Machine-learning estimates, not calculations

VIr3 (111) (Pm-3m) on top of Dy (0001) (P6_3/mmc)
functional: ML-predicted r2SCAN+rVV10
work per unit area to separate the interface into two free surfaces: 4.24 J/m²

TaS2 (0001) (P6_3/mmc) on top of CrB4 (100) (Pnnm)
functional: ML-predicted r2SCAN+rVV10
work per unit area to separate the interface into two free surfaces: 2.69 J/m²

Im-3m Nb(110) on I4/mcm Zr2Si(211)
functional: ML-predicted r2SCAN+rVV10
work per unit area to separate the interface into two free surfaces: 4.1 J/m²

Al3Sc (111)/N-terminated tungsten carbide-structured TaN (0001)
functional: ML-predicted r2SCAN+rVV10
remark: this method has passed no lab check, and failed one on pairs that react
reversible work per unit area to separate the interface into two free surfaces: 4.92 J/m²

BaTiO3 (110) (P4mm) on top of LiCoO2 (10-14) (R-3m)
functional: ML-predicted r2SCAN+rVV10
work per unit area to separate the interface into two free surfaces: 1.19 J/m²

PrPt2 (110) (Fd-3m) on top of La2Si2O7 (011) (P2_1/c)
functional: ML-predicted r2SCAN+rVV10
remark: this method failed a lab check: work of separation
work per unit area to separate the interface into two free surfaces: 1.59 J/m²

C2/m Ni3Sn4(001) on Pm-3m LuMg(110)
functional: ML-predicted r2SCAN+rVV10
work per unit area to separate the interface into two free surfaces: 2.59 J/m²

TiPtGe (110) (F-43m) on top of Ba2ZnO3 (001) (C2/c)
functional: ML-predicted r2SCAN+rVV10
work per unit area to separate the interface into two free surfaces: 1.86 J/m²

Hf (0001) (P6_3/mmc) on top of Ta2N (0001) (P-31m)
functional: ML-predicted r2SCAN+rVV10
work per unit area to separate the interface into two free surfaces: 6.06 J/m²

I4/mcm Nb5Si3(110) on P63/mmc AgCoO2(0001)
functional: ML-predicted r2SCAN+rVV10
remark: this method failed a lab check: work of separation
work per unit area to separate the interface into two free surfaces: 2.97 J/m²

Nb4AlC3 (0001) (P6_3/mmc) on top of LaMg3 (100) (Fm-3m)
functional: ML-predicted r2SCAN+rVV10
work per unit area to separate the interface into two free surfaces: 2.41 J/m²

TaN (10-10) (P-62m) on top of SrO2 (001) (I4/mmm)
functional: ML-predicted r2SCAN+rVV10
remark: this method failed a lab check: work of separation
work per unit area to separate the interface into two free surfaces: 4.69 J/m²

F-43m DyNiSb(110) on F-43m YNiSb(110)
functional: ML-predicted r2SCAN+rVV10
work per unit area to separate the interface into two free surfaces: 2.8 J/m²

HfO2 (001) (P4_2/nmc) on top of FeS2 (100) (Pa-3)
functional: ML-predicted r2SCAN+rVV10
work per unit area to separate the interface into two free surfaces: 0.44 J/m²

Pmmn Cu3Sn(001) on Fd-3m SrPd2(100)
functional: ML-predicted r2SCAN+rVV10
work per unit area to separate the interface into two free surfaces: 2.4 J/m²

MoP (10-11) (P-6m2) on top of Nb3B4 (001) (Immm)
functional: ML-predicted r2SCAN+rVV10
work per unit area to separate the interface into two free surfaces: 4.64 J/m²

Ta2Se (001) (P4/nmm) on top of CoO (100) (Fm-3m)
functional: ML-predicted r2SCAN+rVV10
remark: this method failed a lab check: work of separation
work per unit area to separate the interface into two free surfaces: 0.78 J/m²

LaNi2 (111) (Fd-3m) on top of Mg2Si (110) (Fm-3m)
functional: ML-predicted r2SCAN+rVV10
remark: this method failed a lab check: work of separation
work per unit area to separate the interface into two free surfaces: 1.83 J/m²

LaGa2 (10-11) (P6/mmm) on top of WC (10-10) (P-6m2)
functional: ML-predicted r2SCAN+rVV10
work per unit area to separate the interface into two free surfaces: 2.82 J/m²

Zn (0001)/Zr-terminated CaZrO3 (010)
functional: ML-predicted r2SCAN+rVV10
remark: this method failed a lab check: a work of adhesion's change between two substrates
reversible work per unit area to separate the interface into two free surfaces: 0.81 J/m²

Pm-3m FeNi3(111) on Pnma Ni2Si(101)
functional: ML-predicted r2SCAN+rVV10
work per unit area to separate the interface into two free surfaces: 4.29 J/m²

Ti3B4 (001) (Immm) on top of Al2O3 (01-12) (R-3c)
functional: ML-predicted r2SCAN+rVV10
remark: this method failed a lab check: work of separation
work per unit area to separate the interface into two free surfaces: 1.72 J/m²

R-3m SrNiF6(11-20) on R-3m LiRhO2(10-14)
functional: ML-predicted r2SCAN+rVV10
work per unit area to separate the interface into two free surfaces: 1.81 J/m²

V3Sb (100) (Pm-3n) on top of V3Si (100) (Pm-3n)
functional: ML-predicted r2SCAN+rVV10
work per unit area to separate the interface into two free surfaces: 5.01 J/m²

ZrRh3 (100) (Pm-3m) on top of Sb2S3 (101) (Pnma)
functional: ML-predicted r2SCAN+rVV10
remark: this method failed a lab check: work of separation
work per unit area to separate the interface into two free surfaces: 3.09 J/m²

NiSi2 (111) (Fm-3m) on top of GaN (111)B (F-43m)
functional: ML-predicted r2SCAN+rVV10
remark: this method failed a lab check: work of separation
work per unit area to separate the interface into two free surfaces: 2.76 J/m²

I41md TaAs(103) on Fm-3m Ir(110)
functional: ML-predicted r2SCAN+rVV10
work per unit area to separate the interface into two free surfaces: 3.89 J/m²

AlN (11-20) (P6_3mc) on top of CaMoO4 (001) (I4_1/a)
functional: ML-predicted r2SCAN+rVV10
work per unit area to separate the interface into two free surfaces: 2.16 J/m²

Bi(0001) on LiNbO3(11−20) (lithium niobate structure)
functional: ML-predicted r2SCAN+rVV10
remark: this method failed a lab check: a work of adhesion's change between two substrates
reversible work per unit area to separate the interface into two free surfaces: 0.29 J/m²

NaTmS2 (10-14) (R-3m) on top of SiGe (110) (F-43m)
functional: ML-predicted r2SCAN+rVV10
work per unit area to separate the interface into two free surfaces: 0.91 J/m²

P-62m TaN(10-11) on Pm-3m SrTiO3(110)
functional: ML-predicted r2SCAN+rVV10
remark: this method failed a lab check: work of separation
work per unit area to separate the interface into two free surfaces: 2.26 J/m²

MgAu (110) (Pm-3m) on top of Nb2C (100) (Pnma)
functional: ML-predicted r2SCAN+rVV10
work per unit area to separate the interface into two free surfaces: 2.44 J/m²